{"compound": "Im-3m Li(110) on P42/mnm TiO2(110), fit 2", "method": "ML-r2SCAN+rVV10 with HSE06 band edges", "remark": "this method failed a lab check", "electron barrier [eV]": 0.3}
{"compound": "P63/mmc Tm(0001) on P4/nmm LaCuOS(001)", "method": "ML-r2SCAN+rVV10 with HSE06 band edges", "remark": "this method failed a lab check; 4f levels left out", "electron barrier [eV]": 1.2}